Estimates for ideal, clean interfaces

ML-predicted r²SCAN+rVV10 gives hexagonal CuS(0001) deposited on hexagonal Nd(0001) an interfacial work of separation of 4.42 J/m2. ML-predicted r²SCAN+rVV10 gives cementite-type Cr₃C(001) deposited on trigonal CaSb₂O₆(101̄1) (remark: this method failed a lab check: work of separation) an interfacial work of separation of 3.36 J/m2. ML-predicted r²SCAN+rVV10 gives marcasite-type CuSe₂(001) deposited on trigonal Li₂CeP₂(101̄1) (remark: this method failed a lab check: work of separation) an interfacial work of separation of 1.17 J/m2. ML-predicted r²SCAN+rVV10 gives hexagonal Ti(0001) deposited on hexagonal Zr(0001) an interfacial work of separation of 4.01 J/m2.